These calculated values have been blurred a little, so none is exact

Al2O3 (R-3c), interstitial Au with charge -1, corundum by approximate HSE06 (remark: In r2SCAN a form with the displaced host atom further from the guest, or the host further rearranged, lies up to 0.1 eV below the lowest compact form) → long-range migration barrier (in all three dimensions) 0.55 eV
β-Ga2O3, +3 state of the interstitial La atom by approximate r2SCAN (remark: r2SCAN's barrier changed by +0.32 eV from the smaller supercell to the larger, so it may not be converged in the cell's size; In r2SCAN a form with the displaced host atom further from the guest, or the host further rearranged, lies up to 0.8 eV below the lowest compact form; The r2SCAN search in 90 sites also met a path whose top is at only about 1.1 eV) → migration barrier (along [0 1 0]) 2.01 eV
ZrSiO4, interstitially diffusing Sn carrying total charge 0, zircon-type by approximate r2SCAN → migration barrier (along [0 0 1]) 0.42 eV
AlN (P63mc), Mg_Al-V_Al pair with charge -4, wurtzite by approximate HSE06 (remark: The guest and the vacancy have formal charges of one sign, so they may repel, and be kept together only by the definition) → rate-limiting migration barrier (within the (0 0 1) plane) 2.56 eV